All values below are estimates from a machine-learned model of what the named method would give, not calculations or measurements. Some random noise has been added.

Modelling Se at a site normally held by Ge placed at the amorphous HfO2-on-Ge(100) interface (remark: an idealized interface; a learned potential made the glass) with estimated DFT-r2SCAN, one finds that the bulk-to-interface segregation energy is -1.3 eV.
With exchange and correlation described by estimated DFT-r2SCAN, the interfacial segregation energy (energy at the preferred interface site, taking the semiconductor interior as zero) for the Mn_i defect at the junction of ZrGe (FeB type) and Ge(110) (remark: an idealized interface) is -2.77 eV.
Result for a single Sc interstitial at the interface of Si(110) with an overlayer of Ta3Au (relaxed from COD 1510309) (remark: an idealized interface), estimated DFT-r2SCAN level, segregation energy: -4.18 eV.
The estimated DFT-r2SCAN functional places the interfacial segregation energy for a substitutional In atom at the interface that Si(111) forms with ScPt3 (relaxed from COD 1523300) (remark: an idealized interface) at -1.3 eV.
Q: What is the estimated DFT-r2SCAN energy of segregation (dopant at the optimal interface site minus dopant in the semiconductor) for a single Se atom replacing Si at the junction of CaGe (CrB type) and SiGe(100) (remark: an idealized interface)? A: about -1.4 eV.
The segregation energy (final minus initial energy as the dopant leaves the semiconductor interior for the best interface site) obtained with estimated DFT-r2SCAN for an interface between Nb3Ge (A15) and Si(111) containing the Zn interstitial (remark: an idealized interface) is about -2.54 eV.
In the case of the TiAl (L10)/Si(110) heterointerface hosting one Se atom in place of a host Si atom (remark: an idealized interface), the segregation energy (final minus initial energy as the dopant leaves the semiconductor interior for the best interface site) from estimated DFT-r2SCAN is -3.0 eV.
The estimated DFT-r2SCAN value of the dopant segregation energy (positive if the dopant prefers the semiconductor interior to every interface site) for substitutional B on the Si site at the interface of YGe on Si(111) (remark: an idealized interface) is -0.6 eV.
Result for interstitial Au at the plane of contact between PdSn3 and Si(100) (remark: an idealized interface), estimated DFT-r2SCAN level, dopant segregation energy (best interface site relative to the semiconductor interior, negative if the interface is preferred): about -3.3 eV.
Property: dopant segregation energy (best interface site relative to the semiconductor interior, negative if the interface is preferred); system: Sb on a host lattice site sitting between the W film and the Ge(100) surface (remark: an idealized interface); estimated DFT-r2SCAN value: -0.8 eV.
The estimated DFT-r2SCAN prediction for the segregation energy (best interface site versus semiconductor bulk, negative values favour pile-up) of Mg occupying one Ge site placed at the YSi-on-Ge(100) interface (remark: an idealized interface) is -1.6 eV.
The estimated DFT-r2SCAN prediction for the bulk-to-interface transfer energy (dopant energy at the best interface site minus that in the semiconductor) of Ga occupying one Si site at an interface site in the Cr3Si/Si(110) stack (remark: an idealized interface) is -0.9 eV.
Next is P on the Si sublattice sitting between the YSb film and the Si(111) surface (remark: an idealized interface), where estimated DFT-r2SCAN puts the segregation energy (energy change on moving the dopant from inside the semiconductor to its most stable interface site) at -2.1 eV.
Question: For the Ir2Si/SiGe(110) interface with a single N interstitial (remark: an idealized interface), what is the interfacial segregation energy (energy at the preferred interface site, taking the semiconductor interior as zero) in estimated DFT-r2SCAN? Answer: about -1.6 eV.
We report the estimated DFT-r2SCAN segregation energy per atom (most stable interface position minus a position inside the semiconductor) for an interface between Ca and Si(110) containing one vanadium atom in an interstitial position (remark: an idealized interface) as about -1.89 eV.
